| crystal | method | remark | electron barrier from the first layer into the second [eV] |
|---|---|---|---|
| interface of In0.1875Al0.125Ga0.6875As with InAs1−xPx (x = 0.8125) on a (001) GaAs substrate | ML-HSE06+SOC | this method failed a lab check | -0.17 |
| interface of AlxGa1−xAs (x = 0.5) with Al0.75Ga0.25As0.6875Sb0.3125 on a (110) In0.75Al0.25P substrate | ML-HSE06+SOC | this method failed a lab check | 0.12 |
| MgS0.3125Se0.6875/In0.25Ga0.75As0.4375Sb0.5625 on InP(001) | ML-HSE06+SOC | this method failed a lab check | -0.62 |
| interface of AlxGa1−xP (x = 0.0625) with AlAs on a (001) GaP substrate | ML-HSE06+SOC | this method failed a lab check | -0.49 |
| interface of HgxCd1−xS (x = 0.4375) with GaAs1−xSbx (x = 0.5625) on a (001) GaAs substrate | ML-HSE06+SOC | this method failed a lab check | 1.08 |
| interface of InxGa1−xAs (x = 0.75) with AlP on a (001) In0.25Al0.75As substrate | ML-HSE06+SOC | this method failed a lab check | 0.32 |
| interface of InxGa1−xAs (x = 0.3125) with InxGa1−xAs (x = 0.125) on a (110) In0.423Ga0.577As substrate | ML-HSE06+SOC | this method failed a lab check | 0.02 |
| interface of Al0.5625Ga0.4375As0.6875P0.3125 with AlP on a (001) GaAs substrate | ML-HSE06+SOC | this method failed a lab check | -0.51 |
| interface of Si1−xGex (x = 0.53125) with Sn on a (110) Si substrate | ML-HSE06+SOC | this method failed a lab check | -0.29 |
| interface of AlAs1−xPx (x = 0.6875) with Cd0.5625Mg0.4375S0.6875Te0.3125 on a (001) GaP substrate | ML-HSE06+SOC | this method failed a lab check | -0.16 |
| interface of InAs1−xPx (x = 0.625) with In0.375Al0.5Ga0.125As on a (110) InP substrate | ML-HSE06+SOC | this method failed a lab check | 0.31 |
| interface of AlxGa1−xP (x = 0.8125) with AlP on a (001) AlP0.75Sb0.25 substrate | ML-HSE06+SOC | this method failed a lab check | -0.09 |
| interface of In0.5Al0.125Ga0.375Sb with AlxGa1−xSb (x = 0.1875) on a (110) AlP0.3125Sb0.6875 substrate | ML-HSE06+SOC | this method failed a lab check | 0.26 |
| interface of HgxMg1−xSe (x = 0.0625) with In0.4375Al0.5625As0.8125Sb0.1875 on a (110) InP substrate | ML-HSE06+SOC | this method failed a lab check | -0.07 |
| interface of MgS1−xTex (x = 0.6875) with CdTe on a (110) MgSe0.1875Te0.8125 substrate | ML-HSE06+SOC | this method failed a lab check | -0.43 |
| InAs0.875Sb0.125/In0.1875Al0.8125As0.6875Sb0.3125 on InP(001) | ML-HSE06+SOC | this method failed a lab check | 1.12 |
| interface of InxAl1−xP (x = 0.3125) with AlAs on a (110) AlSb substrate | ML-HSE06+SOC | this method failed a lab check | 0.22 |
| interface of InxGa1−xAs (x = 0.25) with Si1−xGex (x = 0.6875) on a (001) GaAs substrate | ML-HSE06+SOC | this method failed a lab check | 0.18 |
| interface of InxGa1−xAs (x = 0.5625) with InxAl1−xAs (x = 0.25) on a (001) AlAs substrate | ML-HSE06+SOC | this method failed a lab check | 0.64 |
| interface of In0.125Al0.5Ga0.375N with InxGa1−xN (x = 0.25) on a (0001) GaN substrate | ML-HSE06+SOC | this method failed a lab check | -0.85 |
| In0.5625Al0.4375As0.4375P0.5625/ZnSe on GaAs(001) | ML-HSE06+SOC | this method failed a lab check | -0.16 |
| interface of In0.3125Ga0.6875As0.75P0.25 with In0.25Al0.75As0.3125P0.6875 on a (001) AlAs substrate | ML-HSE06+SOC | this method failed a lab check | 0.20 |
| interface of InxGa1−xP (x = 0.9375) with InxGa1−xP (x = 0.6875) on a (001) GaAs substrate | ML-HSE06+SOC | this method failed a lab check | 0.13 |
| interface of ZnxCd1−xSe (x = 0.1875) with AlSb on a (001) Zn0.375Cd0.625Se substrate | ML-HSE06+SOC | this method failed a lab check | 1.02 |